Machine-learning estimates:

Within ML-r2SCAN+rVV10, tetragonal Pb<sub>2</sub>ZrTiO<sub>6</sub>(110) [perovskite (100)]/orthorhombic ScAlO<sub>3</sub>(001), coincidence cell 2 (remark: this method failed a lab check) is found to have an ideal work of separation (W<sub>sep</sub>) of 1.92 J/m². Within ML-r2SCAN with HSE06 band edges, the c-BN(001)/Zr<sub>3</sub>Ir interface (remark: this method failed a lab check) is found to have a φ<sub>Bn</sub> of 3.50 eV. a Na0.5Ag0.5NbO3/BiAl0.75Ga0.25O3 heterostructure (substrate: Ca0.5Pb0.5SnO3(001)) was studied in an ML model of a dielectric-dependent hybrid with spin–orbit coupling (remark: this method failed a lab check), where its barrier height for holes going from Na<sub>0.5</sub>Ag<sub>0.5</sub>NbO<sub>3</sub> to BiAl<sub>0.75</sub>Ga<sub>0.25</sub>O<sub>3</sub> equals -0.03 eV. Within ML-r²SCAN, La<sub>2</sub>InCu<sub>2</sub>Sn<sub>2</sub>Au<sub>3</sub>Br (P-3m1) is found to have an estimated bandgap of 0.00 eV. Fr<sub>4</sub>AuI<sub>3</sub> (P4/mmm) was studied in ML-r2SCAN+rVV10, without spin-orbit coupling, averaged at 300 K, over all directions, where its avg. m<sub>h</sub>* equals 1.35 m_e. Within ML-r²SCAN, Ca2H2ClF (P21) is found to have an effective mass (holes) of 1.99 m_e. silicon-antimony-selenium glass (17 at.% Si, 14 at.% Sb and 69 at.% Se) was studied in ML-r2SCAN with HSE06's shift (remark: a learned potential made the glass; this method failed a lab check), where its estimated E<sub>g</sub> (Tauc) equals 1.76 eV. TlSrTeI (R3m) was studied in ML-r²SCAN, where its shear modulus G equals 9.3 GPa.